compound	space group	functional	εs
Ca2GeSe4	P2_1/m	ML-r²SCAN and r²SCAN+rVV10	15.5
HgWO4 (mercury tungsten oxide)	C2/c	ML-r²SCAN+U and HSE06	12.9